Surrogate-model predictions

TiSi$_2$(010) (Cmcm) on top of cubic ZrN(100)
functional: ML-r²SCAN+rVV10
ideal work of separation: 2.36 J m-2

Pd(001)/wurtzite-type GaN(11−20)
functional: ML-r²SCAN+rVV10
remark: this method failed its lab check
ideal work of separation: 2.3 J m-2

P63/mmc K3Sb(0001) on I-42d MgGeP2(100)
functional: ML-r²SCAN+rVV10
ideal work of separation: 0.9 J m-2

cubic ZrRu(100) on top of TiSi$_2$(010) (Fddd)
functional: ML-r²SCAN+rVV10
ideal work of separation: 4.46 J m-2

cubic Nb$_3$Ge(110) on top of face-centered cubic Ag(100)
functional: ML-r²SCAN+rVV10
ideal work of separation: 2.75 J m-2

Fd-3m LuIr2(110) on Pm-3m VTc(111)
functional: ML-r²SCAN+rVV10
ideal work of separation: 5.41 J m-2

Immm LiC(101) on Fm-3m Li2S(110)
functional: ML-r²SCAN+rVV10
ideal work of separation: 0.48 J m-2

hexagonal Cd(0001) on top of cubic ZnS(111)A
functional: ML-r²SCAN+rVV10
remark: this method failed a lab check: work of separation
ideal work of separation: 0.68 J m-2

Ba(110)/Si-terminated X1 oxyorthosilicate-type La$_2$SiO$_5$(010)
functional: ML-r²SCAN+rVV10
remark: this method failed a lab check: a work of adhesion's change between two substrates
ideal work of separation: 0.88 J m-2

cubic ZnAl$_2$O$_4$(100) on top of cubic Cu$_3$TaSe$_4$(100)
functional: ML-r²SCAN+rVV10
ideal work of separation: 0.8 J m-2

P63/mmc Pt2B(0001) on P63/mcm Sc5Si3(0001)
functional: ML-r²SCAN+rVV10
ideal work of separation: 3.86 J m-2

6H SiC(0001)A on top of hexagonal MoTe$_2$(0001)
functional: ML-r²SCAN+rVV10
ideal work of separation: 0.57 J m-2

tetragonal InGaAs$_2$(100) [zincblende (110)] on top of SiO$_2$(100) (P4$_1$2$_1$2)
functional: ML-r²SCAN+rVV10
ideal work of separation: 1.58 J m-2

P4/mmm FePt(100) on Cmcm DyCl3(010)
functional: ML-r²SCAN+rVV10
remark: this method failed a lab check: work of separation
ideal work of separation: 0.88 J m-2

cubic PbS(110) on top of cubic C(110)
functional: ML-r²SCAN+rVV10
ideal work of separation: 1.52 J m-2

cubic LuRh$_2$(110) on top of hexagonal MgB$_2$(10-11)
functional: ML-r²SCAN+rVV10
ideal work of separation: 3.43 J m-2

tetragonal Ta$_3$B$_2$(110) on top of monoclinic Hf$_2$Te(001)
functional: ML-r²SCAN+rVV10
ideal work of separation: 2.57 J m-2

Pm-3m TiIr3(111) on P4/mmm TiAl(110)
functional: ML-r²SCAN+rVV10
ideal work of separation: 4.78 J m-2

hexagonal WC(10-10) on top of cubic Ba$_2$MgWO$_6$(110)
functional: ML-r²SCAN+rVV10
remark: this method failed a lab check: work of separation
ideal work of separation: 1.57 J m-2

Rh(001)/rock salt-type LiCl(001)
functional: ML-r²SCAN+rVV10
remark: this method failed a lab check: a work of adhesion's change between two substrates
ideal work of separation: 0.64 J m-2

P63/mmc Lu(10-10) on P63/mmc ZrNi3(0001)
functional: ML-r²SCAN+rVV10
ideal work of separation: 3.66 J m-2

AuCu3-type TmIn$_3$(110) on top of orthorhombic K$_2$Se$_3$(110)
functional: ML-r²SCAN+rVV10
remark: this method failed a lab check: work of separation
ideal work of separation: 1.31 J m-2

tetragonal NbAs(101) on top of cubic CsF(100)
functional: ML-r²SCAN+rVV10
remark: this method failed a lab check: work of separation
ideal work of separation: 0.31 J m-2

Ir(001) on YTaO4(010) (M′-fergusonite structure)
functional: ML-r²SCAN+rVV10
remark: this method failed a lab check: a work of adhesion's change between two substrates
ideal work of separation: 1.15 J m-2

MoSi2-type TaNi$_2$(001) on top of hexagonal LaCu$_2$(10-11)
functional: ML-r²SCAN+rVV10
ideal work of separation: 3.23 J m-2

I4122 CdAs2(100) on P-421m BaTe3(101)
functional: ML-r²SCAN+rVV10
ideal work of separation: 0.85 J m-2

orthorhombic ThSe$_2$(101) on top of perovskite SrBiO$_3$(010)
functional: ML-r²SCAN+rVV10
ideal work of separation: 1.2 J m-2

CuAu(101) on Si-ended CoSi(111) (FeSi structure)
functional: ML-r²SCAN+rVV10
remark: this method has passed no lab check, and failed one on pairs that react
ideal work of separation: 2.9 J m-2

cubic SrPd$_2$(110) on top of zinc-blende BeTe(100)
functional: ML-r²SCAN+rVV10
remark: this method failed a lab check: work of separation
ideal work of separation: 1.73 J m-2

cubic Laves phase ScNi$_2$(100) on top of fcc Au(111)
functional: ML-r²SCAN+rVV10
ideal work of separation: 3.31 J m-2

monoclinic Bi$_2$O$_3$(010) on top of trigonal Te(10-10)
functional: ML-r²SCAN+rVV10
ideal work of separation: 0.24 J m-2

monoclinic MoO$_2$(010) on top of cubic TaC(100)
functional: ML-r²SCAN+rVV10
ideal work of separation: 1.33 J m-2